Q: What does ML-r²SCAN+rVV10 give for non-crystalline (HfO$_{2}$)$_{0.738}$(SiO$_{2}$)$_{0.193}$(Al$_{2}$O$_{3}$)$_{0.07}$ (remark: a learned potential made the glass)?
A: The E-modulus is 133 GPa.

Q: What does ML-DFT-r2SCAN give for a-Co$_{81}$La$_{12}$B$_{7}$ (at.%) (remark: a learned potential made the glass; the modulus is about 15% above a fully relaxed glass's)?
A: The E-modulus is 100 GPa.

Q: What does ML-r²SCAN+rVV10 give for non-crystalline In$_{2}$O$_{3}$–Ga$_{2}$O$_{3}$–SnO$_{2}$ (57.5 mol% In$_{2}$O$_{3}$, 31.1 mol% Ga$_{2}$O$_{3}$, 11.3 mol% SnO$_{2}$) (remark: a learned potential made the glass)?
A: The E-modulus is 112 GPa.

Q: What does ML-r²SCAN+rVV10 give for non-crystalline Si$_{11}$Sb$_{51}$Te$_{38}$ (at.%) (remark: a learned potential made the glass)?
A: The E-modulus is 24.5 GPa.

Task: estimate the ML-DFT-r2SCAN result for a-Fe$_{60}$B$_{20}$Al$_{20}$ (remark: a learned potential made the glass; the modulus is about 15% above a fully relaxed glass's).
Answer: E-modulus 166 GPa

Q: What does ML-r²SCAN+rVV10 give for non-crystalline (ZnO)$_{0.601}$(In$_{2}$O$_{3}$)$_{0.227}$(GeO$_{2}$)$_{0.172}$ (remark: a learned potential made the glass)?
A: The E-modulus is 96 GPa.

Q: What does ML-r²SCAN+rVV10 give for amorphous S51Al29Si20 oxide (remark: a learned potential made the glass)?
A: The E-modulus is 54 GPa.

Q: What does ML-DFT-r2SCAN give for amorphous Fe80B14P6 (remark: a learned potential made the glass; the modulus is about 15% above a fully relaxed glass's)?
A: The E-modulus is 161 GPa.

Q: What does ML-DFT-r2SCAN give for a-Mo$_{31}$Al$_{21}$Zr$_{15}$P$_{33}$ (at.%) (remark: a learned potential made the glass; the modulus is about 15% above a fully relaxed glass's)?
A: The E-modulus is 160 GPa.

Task: estimate the ML-r²SCAN+rVV10 result for non-crystalline (GeO$_{2}$)$_{0.443}$(ZrO$_{2}$)$_{0.42}$(K$_{2}$O)$_{0.136}$ (remark: a learned potential made the glass).
Answer: E-modulus 66 GPa

Task: estimate the ML-r²SCAN+rVV10 result for non-crystalline HfO$_{2}$–ZrO$_{2}$–SiO$_{2}$ (50 mol% HfO$_{2}$, 41 mol% ZrO$_{2}$, 9 mol% SiO$_{2}$) (remark: a learned potential made the glass).
Answer: E-modulus 137 GPa

Q: What does ML-DFT-r2SCAN give for a-W$_{63}$Ta$_{37}$ (at.%) (remark: a learned potential made the glass; the modulus is about 15% above a fully relaxed glass's)?
A: The E-modulus is 195 GPa.

Task: estimate the ML-r²SCAN+rVV10 result for amorphous Hf57Al36La7 oxynitride with 38% N (remark: a learned potential made the glass).
Answer: E-modulus 154 GPa

Task: estimate the ML-DFT-r2SCAN result for amorphous Zr52W27B13Ir8 (remark: a learned potential made the glass; the modulus is about 15% above a fully relaxed glass's).
Answer: E-modulus 113 GPa

Q: What does ML-r²SCAN+rVV10 give for non-crystalline Ge$_{28}$Te$_{8}$Se$_{64}$ (at.%) (remark: a learned potential made the glass)?
A: The E-modulus is 14.4 GPa.

Q: What does ML-r²SCAN+rVV10 give for non-crystalline Ge$_{50}$As$_{26}$Te$_{15}$S$_{9}$ (at.%) (remark: a learned potential made the glass)?
A: The E-modulus is 42.9 GPa.

Q: What does ML-DFT-r2SCAN give for amorphous Sc69Cu31 (remark: a learned potential made the glass; the modulus is about 15% above a fully relaxed glass's)?
A: The E-modulus is 56 GPa.

Task: estimate the ML-r²SCAN+rVV10 result for non-crystalline (SiO$_{2}$)$_{0.512}$(Al$_{2}$O$_{3}$)$_{0.22}$(GeO$_{2}$)$_{0.268}$ (remark: a learned potential made the glass).
Answer: E-modulus 75 GPa

Q: What does ML-r²SCAN+rVV10 give for non-crystalline B$_{24}$C$_{76}$ (at.%, 3.354 g/cm3) (remark: a learned potential made the glass)?
A: The E-modulus is 722 GPa.

Q: What does ML-r²SCAN+rVV10 give for amorphous Hf49Zr27Si24 oxide (remark: a learned potential made the glass)?
A: The E-modulus is 121 GPa.

Task: estimate the ML-r²SCAN+rVV10 result for melt-quenched amorphous B2O3-GeO2-SiO2-ZnO (23 mol% GeO2, 21.6 mol% SiO2 and 11.5 mol% ZnO, balance B2O3) (remark: a learned potential made the glass).
Answer: E-modulus 35.5 GPa

Task: estimate the ML-DFT-r2SCAN result for a-Co$_{68}$Zr$_{19}$Si$_{13}$ (at.%) (remark: a learned potential made the glass; the modulus is about 15% above a fully relaxed glass's).
Answer: E-modulus 146 GPa

Task: estimate the ML-DFT-r2SCAN result for a-Co$_{87}$P$_{13}$ (at.%) (remark: a learned potential made the glass; the modulus is about 15% above a fully relaxed glass's).
Answer: E-modulus 159 GPa

Task: estimate the ML-r²SCAN+rVV10 result for non-crystalline (Ta$_{2}$O$_{5}$)$_{0.429}$(WO$_{3}$)$_{0.571}$ (remark: a learned potential made the glass).
Answer: E-modulus 60 GPa